| formula | space group | functional | dip reflectivity R_dip [%] |
|---|---|---|---|
| tetragonal Ca₂NiPt₃Sn₄ | P-4m2, tetragonal | ML-r²SCAN | 44 |
| orthorhombic Nb₁₂Rh₃P | Pmmm, orthorhombic | ML-r²SCAN | 61 |
| ThLaAgTc | F-43m | ML-r²SCAN | 54 |
| monoclinic La₆NiP | Cc, monoclinic | ML-r2SCAN+rVV10 | 51 |